Estimates for ideal, clean interfaces

At the surrogate r2SCAN+rVV10 level, Cmmm Ta5B6(010) on P4/mmm MnAl(001) shows a work of separation of 5.37 J m⁻². According to surrogate r2SCAN+rVV10, Pnma SrRuO3(010) on I41/amd YSi2(001) has a work of separation of 3.16 J m⁻². According to surrogate r2SCAN+rVV10, P63/mmc Dy (0001) on R-3m NaRhO2 (0001) (remark: this method failed a lab check: work of separation) has a work of separation of 1.6 J m⁻². According to surrogate r2SCAN+rVV10, Fddd TiGe2 (111) on P-6m2 WC (10-10) has a work of separation of 2.74 J m⁻². At the surrogate r2SCAN+rVV10 level, Fm-3m Ag(111) on P4/mbm Hf3Ge2(110) shows a work of separation of 2.7 J m⁻². According to surrogate r2SCAN+rVV10, I-42d CdSnP2 (110) on Fm-3m Mg2Sn (110) has a work of separation of 1.13 J m⁻². According to surrogate r2SCAN+rVV10, Pnnm RuAs2 (010) on Pm-3m BaSnO3 (100) has a work of separation of 1.08 J m⁻². According to surrogate r2SCAN+rVV10, I-42d CuPN2 (101) on I-42m Cu2CdGeTe4 (001) has a work of separation of 1.55 J m⁻².